KGaI3 [P21/m]'s ML-estimated average volume per atom is 38 Å³.
In10Sr6S21's ML-estimated thermal conductivity is 0.0374 W/(cm K).
Ca1.01Sn0.91Ba0.1Fe0.01Si0.98O5's ML-estimated average volume per atom is 12.4 Å³.
Sr0.62La0.38FeO2.833's ML-estimated thermal conductivity is 0.0221 W/(cm K).